Estimates, from a fitted model

# ML-estimated lattice thermal conductivity [W/(m K)]
dipotassium diselenide (KSe) is 0.75
cubic As2Pt0.99Rh0.01 (Pa-3) is 18.3
Yb4Ag2Se6S is 1.20
EuPPd is 3.81
cubic TaNiGe (F-43m) is 5.3
Ca3InSb3 is 1.11
Yb(PS2)2 is 2.03
YbSr2Sb2 is 1.55
Eu0.8188Fe4Sb12.02Sm0.0712 is 1.48
Ca5Ga2Sb6 is 1.20
Mg2P2Sr is 6.4
Al3Os is 5.5
CaMg2Si2 is 4.57
ErFe4As12 is 2.97
CuIn0.58Al0.42Te2 is 4.10
Ca3Al2Sb4 is 1.39